Task: estimate the ML-r2SCAN result for HgWO3F2 in P21/m.
Answer: Fröhlich coupling constant α for electrons 4.5